Values estimated by a neural network for real and hypothetical materials (not simulated directly)

* Nb3FeRu4 (space group P4/mmm): ML-r²SCAN unscreened plasma energy of free electrons 3.99 eV
* Sc2SiGe3Ru2 (space group Pnma): ML-r²SCAN unscreened plasma energy of free electrons 2.40 eV
* ZrTa2NbMo3 (space group P2/m): ML-r²SCAN unscreened plasma energy of free electrons 5.71 eV
* Au2Cu2Ag3 (space group Cmmm): ML-r²SCAN unscreened plasma energy of free electrons 7.77 eV